Estimated by a model fitted to DFT

When tetragonal Rb2HgO2(001) on top of tetragonal BaO2(001) is calculated with ML-r²SCAN+rVV10, the work of separation is 0.24 J/m².
When orthorhombic RuB2(110) on top of cubic CsPbCl3(110) is calculated with ML-r²SCAN+rVV10 (remark: this method failed a lab check: work of separation), the work of separation is 0.68 J/m².
When a Re(0001)/scheelite-structured HfGeO4(112) stack is calculated with ML-r²SCAN+rVV10 (remark: this method failed a lab check: a work of adhesion's change between two substrates), the work of separation is 2.18 J/m².
When cubic TiRu(111) on top of tetragonal BaCu2O2(100) is calculated with ML-r²SCAN+rVV10 (remark: this method failed a lab check: work of separation), the work of separation is 2.8 J/m².
When Pm-3m SmRh(111) on P-3m1 CaMg2Bi2(10-11) is calculated with ML-r²SCAN+rVV10 (remark: this method failed a lab check: work of separation), the work of separation is 1.68 J/m².
We ran ML-r²SCAN+rVV10 on hexagonal NbSi2(10-11) on top of TaN(10-10) (P-6m2) and found that its work of separation is 2.15 J/m².
When cubic BN(110) on top of SiO2(100) (I-42d) is calculated with ML-r²SCAN+rVV10, the work of separation is 1.29 J/m².
When cubic MnSe(100) on top of orthorhombic P(010) is calculated with ML-r²SCAN+rVV10, the work of separation is 0.44 J/m².
When rhombohedral RbHoO2(10-14) on top of cubic ZrO2(110) is calculated with ML-r²SCAN+rVV10, the work of separation is 1.65 J/m².
We ran ML-r²SCAN+rVV10 on Pmn21 WTe2(001) on Fm-3m Rb2O(110) (remark: this method failed a lab check: work of separation) and found that its work of separation is 0.48 J/m².
When Fm-3m Xe(111) on R-3m RbLaSe2(0001) is calculated with ML-r²SCAN+rVV10, the work of separation is 0.15 J/m².
We ran ML-r²SCAN+rVV10 on tetragonal Hf2Si(211) on top of cubic Cu(100) and found that its work of separation is 3.56 J/m².